Estimated by a model fitted to DFT

ML-predicted hybrid DFT (HSE06) predicts that a pair made of a Hf-on-Zr antisite defect and Cu at an interstitial site in HfZrO₄ (Pc, monoclinic) (ordered alloy structure) (remark: shallow levels aren't counted) has a (+1/-1) defect level above the top of the valence band of 4.7 eV.
ML-hybrid DFT (HSE06) predicts that a pair made of Fe on the B site and Sn on the B site in hexagonal BN (remark: shallow levels aren't counted) has a (-1/-2) defect level above the top of the valence band of 4.3 eV.
estimated hybrid DFT (HSE06) gives Cl on O's site next to Sr on Al's site in alpha-Al2O3 (R-3c) (remark: shallow levels aren't counted) a (+2/+1) defect level above the top of the valence band of 0.48 eV.
estimated hybrid DFT (HSE06) gives a pair made of Cu at an interstitial site and the O self-interstitial in C-type Y₂O₃ (remark: shallow levels aren't counted) a (0/-1) defect level above the top of the valence band of 2.85 eV.